Q: What does ML-HSE06 + SOC give for the junction between GaAsP (6.25% P) and Al0.5625Ga0.4375As0.875P0.125 on a (001) In0.82Al0.18As substrate (remark: this method failed a lab check)?
A: The CBO (Al0.5625Ga0.4375As0.875P0.125 − GaAs0.9375P0.0625) is 0.47 eV.

Q: What does ML-DFT-PBEsol give for Mg2NiAl3 (P63/mmc)?
A: The enthalpy of formation is -0.26 eV per atom.

Q: What does ML-r2SCAN+rVV10 with HSE06 band edges give for single-layer Bi2Se3 contacted by RhTe2 (remark: this method failed a lab check)?
A: The n-type SBH is -0.38 eV.

Task: estimate the ML-DFT-HSE06 result for Pu15H28C14N9 (P1).
Answer: predicted bandgap 0.73 eV

Q: What does ML-r2SCAN+rVV10 give for the Ir(111)/MgWO4(−111) interface (remark: this method failed a lab check)?
A: The interfacial cleavage energy is 1.00 J m-2.

Task: estimate the ML-DFT-r2SCAN result for the (321) surface of OCd4 (Im-3m).
Answer: surface energy γ 0.52 J m-2

Q: What does ML-r2SCAN and HSE06 give for Na12Yb7YPb2O22 (I212121)?
A: The optical dielectric constant is 3.30.

Task: estimate the ML-DFT-r2SCAN result for Ca3Mn6Te5O26 (P-1).
Answer: isotropic average of the lattice thermal conductivity tensor at 300 K without isotopic disorder (phonon Boltzmann equation, r2SCAN meta-GGA) 3.7 W/(m K)

Q: What does ML-DFT-r2SCAN give for Si(001) contacted by YCo5, with In segregated at the interface?
A: The interface energy E_int is 0.26 J m-2.

Q: What does ML-DFT-r2SCAN give for a film of TlNi on a-SiO2 (remark: a learned potential made the glass)?
A: The unrelaxed work of adhesion is 0.05 J m-2.

Task: estimate the ML-DFT-r2SCAN result for the (103) surface of BiCoCu (Imma).
Answer: WF 4.20 eV

Task: estimate the ML-DFT-r2SCAN result for melt-quenched amorphous Ti0.5La0.26Zr0.19Hf0.05O1.87 (remark: a learned potential made the glass).
Answer: low-frequency dielectric constant 25.8

Task: estimate the ML-r2SCAN+rVV10 result for the Rh(001)/Ga-terminated Ti2GaC(0001) interface (remark: this method failed a lab check).
Answer: interfacial cleavage energy 4.99 J m-2

Task: estimate the ML-DD-RSH-CAM with spin-orbit coupling result for KZnFCl2 (Pnma).
Answer: predicted bandgap 8.32 eV

Q: What does ML-DFT-r2SCAN give for In6N3Sb2HF (P3m1)?
A: The shear modulus μ is 19.1 GPa.

Task: estimate the ML-r2SCAN+rVV10 result for R-3m Sb(01-15) on I41/amd YSi2(103) (remark: this method failed a lab check).
Answer: work of separation (WoS) 0.72 J m-2